# Output of a DFT surrogate for materials that may not exist (not calculations)

* ZrSiO₄(101) (zircon structure)/Rh(001) interface: ML-r2SCAN+rVV10 with HSE06 band edges Schottky barrier height for electrons 3.21 eV